# Values estimated by a neural network (not first-principles results)

Within ML-DFT (r2SCAN), La0.85Ni0.15 glass (remark: a learned potential made the glass) is found to have a ΔE_form of -0.05 eV/atom.
Within ML-r2SCAN+rVV10, amorphous B66Al29Zn5 oxide (remark: a learned potential made the glass) is found to have a ΔE_form of -2.68 eV/atom.
amorphous Se35Zr26P27B12 oxide was studied in ML-r2SCAN+rVV10 (remark: a learned potential made the glass), where its ΔE_form equals -2.30 eV/atom.
Within ML-r2SCAN+rVV10, amorphous HfAlOxNy (Hf:Al = 54:46, O:N = 69:31) (remark: a learned potential made the glass) is found to have a ΔE_form of -2.85 eV/atom.
amorphous Ti0.64P0.29Hf0.07O2.145 was studied in ML-r2SCAN+rVV10 (remark: a learned potential made the glass), where its ΔE_form equals -3.07 eV/atom.
amorphous Sn0.64Ga0.29Zr0.07O1.855 was studied in ML-r2SCAN+rVV10 (remark: a learned potential made the glass), where its ΔE_form equals -1.93 eV/atom.
amorphous Mg0.52P0.42Si0.06O1.69 was studied in ML-r2SCAN+rVV10 (remark: a learned potential made the glass), where its ΔE_form equals -2.80 eV/atom.
Within ML-r2SCAN+rVV10, amorphous La0.54Al0.3Sr0.16O1.42 (remark: a learned potential made the glass) is found to have a ΔE_form of -3.49 eV/atom.